A fitted model's guesses for materials that may not exist (not simulated directly).

Q: What does ML-r²SCAN give for Eu2MgRhO6 (space group R-3, No. 148)?
A: The Im ε_inter at ħω = 1.5 eV is 1.3.

Task: estimate the ML-r²SCAN result for Zr2Sc6Al4Ni15Pd5 (space group Pbam, No. 55).
Answer: bulk resistivity times mean free path along the axis where the product is largest 41 ×10⁻¹⁶ Ω m²